1. Cd4Se3S (space group Pmn21), P on S's site: an ML model of the study of a defect (r²SCAN+rVV10, against HSE06's band edges) (remark: further charges may be stable) defect formation energy (DFE) with EF at the center of the band gap, under defect-favoring growth conditions 0.99 eV
2. Rb5KF6 (space group C2/m), K self-interstitial (K_i), growth conditions giving the lowest defect formation energy: ML-r²SCAN with HSE06 band edges (remark: further charges may be stable) ΔHf (EF = E_VBM + Eg/2) -1.17 eV